Estimates, from a fitted model

For each compound: ML-estimated direct gap [eV]; ML-estimated modulus of compression [gigapascals]; ML-estimated band gap [eV]
IrGe3As3 is 1.11 110 0.8
NaZn2H3S2O8 is 6.67 42 5.7
Rb2AgTbBr1.4I4.6 is 3.31 16 3.1
SrGeCuSe3 is 1.92 40 1.8
Sr3Ag1.92Li0.08Ge2S8 is 2.97 49 2.7
Sn0.78Ge0.22S is 1.37 36 1.3
TiBr2O is 2.30 20 2.1
SnSb1.62Bi0.38Te4 is 0.31 34 0.30
Al0.25Ga1.75O3 is 5.33 190 5.1
Cd6BeAg4Ge4S17 is 2.87 56 2.4
Sc2C3S9 is 2.77 18 2.8
Sr3Ta3N7 is 1.39 150 1.5
Ti0.2115Si0.7955S2 is 2.64 18 2.2
La8Sc2O15 is 5.96 130 5.5
ScCu0.25Co0.75Ca0.05O2 is 2.39 170 2.2
AgSn4BiTe3S3 is 0.48 39 0.48